Approximate values from a learned model for possibly hypothetical materials.

When AlBe12ZrBa4Si3 (Pmm2) is calculated with ML-DFT-r2SCAN, the resistivity times mean free path along worst axis is 145 ×10⁻¹⁶ Ω m².
We ran ML-DFT-r2SCAN on Cr3CoIr4 (I4/mmm) and found that its resistivity times mean free path along worst axis is 15.5 ×10⁻¹⁶ Ω m².